According to ML-r2SCAN+rVV10, melt-quenched amorphous B$_{68}$C$_{32}$ (mass density 2.101 g cm⁻³) (remark: a learned potential made the glass) has a Young's modulus of 254 GPa. According to ML-r2SCAN+rVV10, amorphous Ge53Sn6Te19S22 (remark: a learned potential made the glass) has a Young's modulus of 41 GPa. According to ML-r2SCAN+rVV10, melt-quenched amorphous C$_{38}$H$_{57}$Si$_{5}$ (mass density 1.927 g cm⁻³) (remark: a learned potential made the glass) has a Young's modulus of 107 GPa. At the ML-r2SCAN+rVV10 level, amorphous Ge68Hf25Zr7 oxide (remark: a learned potential made the glass) shows a Young's modulus of 73 GPa. At the ML-r2SCAN+rVV10 level, melt-quenched amorphous SiO$_{2}$–Y$_{2}$O$_{3}$–MgO (60.6 mol% SiO$_{2}$, 14.3 mol% Y$_{2}$O$_{3}$, 25.1 mol% MgO) (remark: a learned potential made the glass) shows a Young's modulus of 93 GPa. At the ML-r2SCAN+rVV10 level, amorphous Se72Ga19Ta9 oxide (remark: a learned potential made the glass) shows a Young's modulus of 45 GPa. At the ML-r2SCAN+rVV10 level, melt-quenched amorphous GeO$_{2}$–Ta$_{2}$O$_{5}$–TiO$_{2}$ (77.8 mol% GeO$_{2}$, 11.1 mol% Ta$_{2}$O$_{5}$, 11.1 mol% TiO$_{2}$) (remark: a learned potential made the glass) shows a Young's modulus of 57 GPa. According to ML-r2SCAN+rVV10, amorphous Al58Ta33La9 oxide (remark: a learned potential made the glass) has a Young's modulus of 118 GPa. At the ML-r2SCAN+rVV10 level, melt-quenched amorphous H$_{19}$Si$_{81}$ (mass density 1.887 g cm⁻³) (remark: a learned potential made the glass) shows a Young's modulus of 71 GPa. According to ML-r2SCAN+rVV10, amorphous Ga52Al35Sn13 oxide (remark: a learned potential made the glass) has a Young's modulus of 135 GPa. At the ML-r2SCAN+rVV10 level, melt-quenched amorphous ZrO$_{2}$–SrO (63 mol% ZrO$_{2}$, 37 mol% SrO) (remark: a learned potential made the glass) shows a Young's modulus of 94 GPa. At the ML-r2SCAN+rVV10 level, melt-quenched amorphous C$_{41}$Al$_{39}$H$_{20}$ (mass density 1.921 g cm⁻³) (remark: a learned potential made the glass) shows a Young's modulus of 126 GPa. According to ML-r2SCAN+rVV10, melt-quenched amorphous Hf$_{0.91}$Lu$_{0.09}$O$_{0.78}$N$_{0.78}$ (remark: a learned potential made the glass) has a Young's modulus of 162 GPa. According to ML-r2SCAN+rVV10, melt-quenched amorphous Hf$_{0.73}$Lu$_{0.18}$Y$_{0.09}$O$_{0.8}$N$_{0.71}$ (remark: a learned potential made the glass) has a Young's modulus of 148 GPa. At the ML-r2SCAN+rVV10 level, amorphous Zn47Ag28Hf25 oxide (remark: a learned potential made the glass) shows a Young's modulus of 88 GPa. At the ML-r2SCAN+rVV10 level, melt-quenched amorphous Ge$_{35}$Te$_{33}$Se$_{32}$ (remark: a learned potential made the glass) shows a Young's modulus of 20 GPa.